ML estimates.

With ML-HSE06, we obtain for Ca2Mg2SO3 (Pmn21) an index of refraction (n) of 1.88.

Calculations on CsCaSiHg2O5 (R-3m) with ML-r²SCANh, of the electrons alone, at long wavelengths yield an index of refraction (n) of 1.93.

Calculations on YHSe (P-6m2) with ML-HSE06 yield an index of refraction (n) of 2.75.

Calculations on CaZrN2 (I4/mcm) with ML-r2SCAN yield an index of refraction (n) of 2.69.

With ML-r2SCAN, we obtain for Al2WS6 (Cc) an index of refraction (n) of 2.49.

Calculations on ZnCd3S4 (P-43m) with ML-r2SCAN yield an index of refraction (n) of 2.34.

With ML-r²SCAN, of the electrons alone, at long wavelengths, we obtain for Mg2Cd3TeS4 (I-4m2) an index of refraction (n) of 2.28.

Calculations on MgPtO3 (R3c) with ML-r2SCAN yield an index of refraction (n) of 2.83.

Calculations on Se2V2O7 (P2/c) with ML-PBEsol+U, of the electrons alone, at long wavelengths yield an index of refraction (n) of 2.15.

Calculations on BaV2O2F8 (P-1) with ML-r²SCAN and r²SCAN+rVV10 yield an index of refraction (n) of 1.645.

With ML-HSE06, we obtain for Li3PrGa5O11 (C2) an index of refraction (n) of 1.85.

With ML-HSE06, we obtain for ordered Zr0.75Ti0.25S2 (R3) an index of refraction (n) of 2.95.

With ML-r2SCAN, we obtain for Cd16Po7Se7S2 (Cmm2) an index of refraction (n) of 2.84.

With ML-PBEsol+U, we obtain for Ti2NiTe3O12 (P2/c) an index of refraction (n) of 2.45.

With ML-HSE06, we obtain for K3NaMg4H12 (P63/mmc) an index of refraction (n) of 1.77.

Calculations on Y3Mn2Sb3O14 (R-3m) with ML-HSE06 yield an index of refraction (n) of 1.95.

With ML-r²SCAN and r²SCAN+rVV10, we obtain for BaLaMg4CdSb5 (C2/m) an index of refraction (n) of 3.44.

Calculations on K2RbHf3S6F3 (C2/m) with ML-HSE06 yield an index of refraction (n) of 2.02.

With ML-HSE06, we obtain for H10C6N4O3 (P-1) an index of refraction (n) of 1.654.

Calculations on La4MnS7 (Cm) with ML-r²SCAN and HSE06 yield an index of refraction (n) of 2.51.

Calculations on CaSmMgNbO6 (Pc) with ML-HSE06 yield an index of refraction (n) of 2.01.

Calculations on MnW7O24 (P-1) with ML-r²SCAN+U and HSE06 yield an index of refraction (n) of 2.39.

Calculations on rutile cobalt difluoride with ML-r²SCAN+U and HSE06 yield an index of refraction (n) of 1.546.

Calculations on C2H5Cl3O (Pca21) with ML-HSE06 yield an index of refraction (n) of 1.544.